Estimated by a model fitted to DFT

According to ML-r2SCAN, V_{N}-mediated Ga_{N} diffusion in WC-type tantalum mononitride [P-6m2] has a migration barrier of 5.1 eV.
According to estimated HSE06, substitutional titanium on the zinc site complexed with the manganese interstitial in zincite (zinc(II) oxide) has a complex binding energy for neutral pair from neutral constituents (positive means attraction) of 0.52 eV.
According to ML-predicted HSE06, substitutional cadmium on the aluminum site complexed with substitutional lanthanum on the aluminum site in sapphire (aluminum oxide) has a complex binding energy for (Cd_{Al}-La_{Al})^{••} from Cd_{Al}^{•} + La_{Al}^{•} (positive means attraction) of 0.4 eV.
According to surrogate HSE06, substitutional titanium on the aluminum site complexed with the vanadium interstitial in wurtzite aluminum nitride [P63mc] has a complex binding energy for (Ti_{Al}-vanadium_{i})^{•} from Ti_{Al}^{×} + vanadium_{i}^{•} (positive means attraction) of 0.9 eV.
According to ML-predicted HSE06, Be on C's site next to Be on C's site in C [Fd-3m] has a complex binding energy for (Be_{C}-Be_{C})′′ from Be_{C}′ + Be_{C}′ (positive means attraction) of 1.24 eV.
According to ML-predicted r2SCAN, C migration by the interstitial mechanism in In2O3 [Ia-3] (bixbyite, charge +2) has a migration barrier of 1.58 eV.
According to surrogate HSE06, substitutional tin on the silicon site complexed with a carbon self-interstitial in 4H-silicon carbide [P63mc] (remark: shallow levels aren't counted) has a transition level ε(-/2-) measured from the VBM of 2.84 eV.
According to ML-predicted HSE06, substitutional silicon on the yttrium site complexed with the nickel interstitial in cubic yttria [Ia-3] (remark: shallow levels aren't counted) has a transition level ε(3+/2+) measured down from the CBM of 3.85 eV.
According to surrogate r2SCAN, lutetium hopping between interstitial positions in wurtzite gallium(III) nitride [P63mc] (3+ charge state) has a migration barrier of 1.45 eV.
At the ML-predicted HSE06 level, substitutional gallium on the selenium site complexed with substitutional lithium on the zinc site in sphalerite zinc(II) selenide (remark: shallow levels aren't counted) shows a transition level ε(-/2-) measured from the VBM of 1.91 eV.
At the ML-predicted r2SCAN level, nitrogen hopping between interstitial positions in monoclinic hafnia [P21/c] (3+ charge state) shows a migration barrier of 1.94 eV.
At the ML-estimated HSE06 level, substitutional hafnium on the magnesium site complexed with the nickel interstitial in periclase (magnesia) shows a complex binding energy for (Hf_{Mg}-Ni_{i})′ from Hf_{Mg}^{×} + Ni_{i}^{×} + e⁻ (positive means attraction) of 0.81 eV.